Estimated by a model fitted to DFT

Within estimated r2SCAN+rVV10, the Fm-3m CsH(100)/Fm-3m Li3Sb(100) interface is found to have a W_sep of 0.8 J/m².

the P4132 Ta3Al2C(110)/R-3 Mo3Te4(01-12) interface was studied in estimated r2SCAN+rVV10, where its W_sep equals 1.98 J/m².